Every entry in this file is a machine-learned estimate of what the listed functional would return, not a calculated or measured result. Some random noise has been added.

Our ML-estimated HSE06 estimate of the pair binding energy (energy of the isolated neutral defects minus that of the neutral pair) for the Cu_Si substitutional defect and the Si monovacancy on neighbouring sites in SiO2 is 2.1 eV.
The ML-estimated r2SCAN relaxed adhesion energy (work per area to split the interface, minimized over which surface keeps the impurity) for an overlayer of Tl(0001) on KBr(001) (rock salt structure) with 4.7 atoms/nm² of Al at the buried interface (remark: not checked against measurements) is 0.1 J/m2.
According to ML-estimated r2SCAN, the relaxed adhesion energy (work per area to split the interface, minimized over which surface keeps the impurity) for an overlayer of Au(111) on baddeleyite-type HfO2(-111) with Cl impurities at 8.0e14 cm⁻² at the buried interface (remark: not checked against measurements) equals 0.2 J/m2.
Within the ML-estimated HSE06 approximation, the pairwise binding energy for a vacant Si site and Nb on the Si sublattice on neighbouring sites in SiC (P63mc) (remark: all defects neutral) takes the value about 2.40 eV.
With the ML-estimated HSE06 functional, the pair binding energy for an extra Sc atom between lattice sites directly beside interstitial N in SiGe (F-43m) (remark: all defects neutral) works out to 2.9 eV.
For reference, the ML-estimated r2SCAN relaxed work of adhesion for an interface holding 4.6 atoms/nm² of N between Pt(111) and rock salt-type MgO(110) (remark: not checked against measurements) is 1.04 J/m².
We consider a layer of Pd(001) on a substrate of delafossite-type PtCoO2(01-12) with 5.8e14 Zr atoms per square centimetre sandwiched between them (remark: not checked against measurements), for which the ML-estimated r2SCAN work of separation after relaxation is about 3.2 J/m2.
For the Ir(111)/OsB2(110) (ruthenium diboride structure) interface with 1.0e15 Cr atoms per square centimetre (remark: not checked against measurements), we find the ML-estimated r2SCAN relaxed work of adhesion to be 4.25 J/m2.
The predicted dopant segregation energy for an interstitial Cl atom at the plane of contact between Os and Si(001) (remark: an idealized interface), using ML-estimated r2SCAN, is about -3.4 eV.
Note on a cluster of one Ge and one Te substituted next to a vacancy in silicon (remark: all defects neutral): overall binding energy with ML-estimated HSE06 is about 3.23 eV.
In this work, the work of separation (relaxed, with the impurity staying on whichever surface gives the lower energy) for Ta(110) in contact with WSi2(101) (molybdenum disilicide structure) across an interface containing 1.9 atoms of B per square nanometre (remark: this method has passed no lab check, and failed one on pairs that react) at the ML-estimated r2SCAN+rVV10 level is 4.5 J/m2.
Applied to Pd(001) on PtCoO2(01-12) (delafossite structure) with 8.7 H atoms per square nanometre trapped beneath the film (remark: this method has passed no lab check, and failed one on pairs that react), ML-estimated r2SCAN+rVV10 gives the work of separation (relaxed separated slabs minus the joined interface, per unit area, with the impurity on its preferred side) as 1.7 J/m2.
The value we adopt for the ML-estimated r2SCAN segregation energy (best interface site versus semiconductor bulk, negative values favour pile-up) of Ti (hcp) on SiGe(110) with an interstitial B atom at the interface (remark: an idealized interface) is -2.8 eV.
